ML-r2SCAN, quasi-harmonic to first order predicts that As2Ge2Mo (#127) has a mean linear thermal expansion coefficient at 300 K from r2SCAN of 9 ppm/°C.
ML-r²SCAN predicts that SrF2 (Pnma) has a mean linear CTE at 300 K of 20 ppm/°C.
ML-r2SCAN, quasi-harmonic to first order predicts that GeO4Pt (#10) has a mean linear thermal expansion coefficient at 300 K from r2SCAN of 5 ppm/°C.
ML-r2SCAN, quasi-harmonic to first order predicts that ordered Al1.8Ga1.2Pt (#227) has a mean linear thermal expansion coefficient at 300 K from r2SCAN of 11 ppm/°C.
ML-r2SCAN, quasi-harmonic to first order predicts that CaO6P2Rb2 (#166) has a mean linear thermal expansion coefficient at 300 K from r2SCAN of 14 ppm/°C.
ML-r2SCAN+rVV10, quasi-harmonic to first order predicts that AsScTi (#71) has a mean linear thermal expansion coefficient at 300 K from r2SCAN of 10 ppm/°C.
ML-r²SCAN gives C19H15N3 (#23) a mean linear CTE at 300 K of 23 ppm/°C.
ML-r2SCAN, quasi-harmonic to first order predicts that ordered PbS0.5Se0.5 (#166) has a mean linear thermal expansion coefficient at 300 K from r2SCAN of 23 ppm/°C.
ML-r2SCAN, quasi-harmonic to first order gives Zr8GeSi7 (P-1) a mean linear thermal expansion coefficient at 300 K from r2SCAN of 8 ppm/°C.
ML-r2SCAN, quasi-harmonic to first order gives WFeCo2 (Ama2) a mean linear thermal expansion coefficient at 300 K from r2SCAN of 9 ppm/°C.
ML-r2SCAN+rVV10 gives Ac9Ge6Sn14Te8 (#220) a mean linear CTE at 300 K of 13 ppm/°C.
ML-r²SCAN gives Ra3CdCu2GeTe9Se4 (I-42m) a mean linear CTE at 300 K of 17 ppm/°C.
ML-r2SCAN, quasi-harmonic to first order gives CdIrTh2 (#225) a mean linear thermal expansion coefficient at 300 K from r2SCAN of 11 ppm/°C.
ML-r2SCAN, quasi-harmonic to first order gives Be3HgTe4 (#215) a mean linear thermal expansion coefficient at 300 K from r2SCAN of 9 ppm/°C.
ML-r2SCAN, quasi-harmonic to first order predicts that B2ErPt5 (#71) has a mean linear thermal expansion coefficient at 300 K from r2SCAN of 9 ppm/°C.
ML-r2SCAN, quasi-harmonic to first order gives CaDyScSe4 (#62) a mean linear thermal expansion coefficient at 300 K from r2SCAN of 12 ppm/°C.